Output of a DFT surrogate for known or invented materials:

Within ML-r2SCAN+rVV10, Al(100) [Fm-3m]/TbMg(110) [Pm-3m] (remark: this method failed a lab check) is found to have an ideal work of separation of 2.32 J m⁻².

AgCoO2(0001) [P63/mmc]/Si(111) [Fd-3m] was studied in ML-r2SCAN+rVV10 (remark: this method failed a lab check), where its ideal work of separation equals 2.45 J m⁻².

Within ML-r2SCAN+rVV10, Co2Si(001) [Pnma]/CaMg2As2(10-11) [P-3m1] (remark: this method failed a lab check) is found to have an ideal work of separation of 1.44 J m⁻².

PbSe(100) [Fm-3m]/InGaN2(110) [Pmc21] [wurtzite (10-10)] was studied in ML-r2SCAN+rVV10 (remark: this method failed a lab check), where its ideal work of separation equals 1.12 J m⁻².